# Values estimated by a neural network for real and hypothetical materials (not simulated directly)

Calculations on trigonal KWO3F (P321, no. 150) with ML-HSE06 yield a predicted band gap of 4.88 eV.

Calculations on the point defect V_Bi in hexagonal Rb4Na2BiSb (P-6m2, no. 187) with ML-HSE06 (remark: further charges may be stable) yield a transition level above valence band (0/-1) of 1.13 eV.

With ML-r²SCAN with HSE06 band edges, we obtain for the point defect As_Li in tetragonal LiBeAs (P4/nmm, no. 129) (remark: further charges may be stable) a transition level above valence band (0/-1) of 1.25 eV.

Calculations on the (01-12) face of rhombohedral B2O3 (R3, no. 146) with ML-r²SCAN+rVV10 yield a surface energy of 0.39 J/m².

With ML-r²SCAN+rVV10, we obtain for MnIr(110) (P4/mmm)/6H SiC(10-10) (remark: this method failed a lab check) a work of separation of 3.94 J/m².

Calculations on amorphous SiO2/HfO2 with an oxide layer of 75% Ce and 25% Tc with ML-r2SCAN (remark: a learned potential made the glass; this method failed a lab check; the HfO2 is largely crystalline) yield a threshold shift of -0.452 V.

With ML-r²SCAN+rVV10, we obtain for the (001) face of triclinic NbSb3O7 (P-1, no. 2) an ionization energy of 5.93 eV.

With ML-r²SCAN with hybrid band edges, we obtain for an amorphous Si0.9La0.1O1.95/GaAs stack (remark: a learned potential made the glass; this method failed a lab check) an electron barrier of 3.68 eV.

Calculations on the (0001) face of trigonal SrAgGaF6 (P-31c, no. 163) with ML-r2SCAN yield an ionization energy of 6.03 eV.

With ML-r2SCAN, we obtain for Ba2Sr16Pt (C2/m) a predicted band gap of 0.00 eV.

With ML-HSE06, we obtain for Dion–Jacobson CsBa2Nb3O10 an electronic permittivity of 4.21.

With ML-r²SCAN+rVV10, we obtain for Fm-3m CaF2(111) on P213 RuSi(100) (remark: this method failed a lab check) a work of separation of 0.63 J/m².

Calculations on orthorhombic BaLaCo2Ga4 (Amm2, no. 38) with ML-r2SCAN yield a bulk modulus of 59 GPa.

With ML-r²SCAN with HSE06's shift, we obtain for amorphous silicon boron tungsten aluminum oxynitride (Si0.42B0.22W0.2Al0.16O1.134N0.584) (remark: a learned potential made the glass; this method failed a lab check) a predicted Tauc gap of 3.88 eV.

Calculations on the (20-1) surface of Mg3Al3MoN7 (P2/c) with ML-r2SCAN yield an ionization energy of 4.42 eV.

Calculations on monoclinic N2S3O2 (C2/c, no. 15) with ML-r²SCAN+rVV10 yield an electron effective mass of 2.9 electron masses.

With ML-r2SCAN, we obtain for Ga/V site exchange in tetragonal VGa3 (I4/mmm, no. 139) (charge: 0) an energy to exchange two nearby atoms of 3.10 eV.

With ML-r²SCAN+rVV10, we obtain for amorphous aluminum barium boron oxynitride (Al0.73Ba0.22B0.05O1.154N0.157) (remark: a learned potential made the glass) a Young's modulus of 92 GPa.

Calculations on Ni on Zr's site in Mg4ZrN4 (P-1) with ML-r²SCAN with HSE06 band edges (remark: further charges may be stable) yield a transition level above valence band (+1/0) of 0.96 eV.

Calculations on tetragonal Ba3Mg10Ga3Pt5 (P4/nmm, no. 129) with ML-r2SCAN yield a predicted band gap of 0.00 eV.

With ML-r2SCAN, we obtain for orthorhombic Cu2SiTe2Se (Cmc2_1, no. 36) a mean lattice thermal conductivity with one isotope of each element at 300 K by the Boltzmann equation in r2SCAN of 5.0 W/(m K).

Calculations on Ce6HoZrAl2Co4 (P-3m1) with ML-r2SCAN yield a bulk modulus of 65 GPa.

Calculations on NiMoO4 (P2/c) with ML-r²SCAN+U yield a hole mass of 3.3 m_e.

With ML-r²SCAN+rVV10, we obtain for amorphous Hf0.79Ta0.15La0.06Ox (remark: a learned potential made the glass) a Young's modulus of 137 GPa.

Calculations on the Ga0.75In0.25As–Hg0.125Cd0.875S0.6875Se0.3125 heterointerface (substrate: InP(001)) with ML-HSE06+SOC (remark: this method failed a lab check) yield a hole barrier from the first layer into the second of 1.06 eV.

Calculations on Li2O(111) (Fm-3m)/CoSi2(110) (Fm-3m) with ML-r²SCAN+rVV10 (remark: this method failed a lab check) yield a work of separation of 0.55 J/m².

Calculations on Sn on Mg's site in Cu2MgSnTe4 (I-42m) with ML-HSE06 (remark: further charges may be stable) yield a transition level above valence band (+1/0) of 0.52 eV.

Calculations on In0.8125Ga0.1875As/In0.0625Al0.5625Ga0.375Sb on InP(001) with ML-HSE06+SOC (remark: this method failed a lab check) yield an electron barrier from the first layer into the second of 1.02 eV.

Calculations on Ge/La site exchange in monoclinic La4GeSi3 (Cm, no. 8) (charge: 0) with ML-r2SCAN yield an energy to exchange two nearby atoms of 4.04 eV.

Calculations on a Sb3Ru/amorphous HfSiO4 gate stack, interfacial oxygen 4.5 nm⁻² with ML-r2SCAN (remark: a learned potential made the glass; this method failed a lab check) yield an effective work function of 5.26 eV.

Calculations on the PbTiO3–AgNbO3 heterointerface (substrate: La0.5Bi0.5ScO3(001)) with an ML model of a dielectric-dependent hybrid+SOC (remark: this method failed a lab check) yield an electron barrier from the first layer into the second of -0.38 eV.

Calculations on a dilute As impurity in fcc Au with ML-r2SCAN yield a heat of solution from its element of 0.94 eV.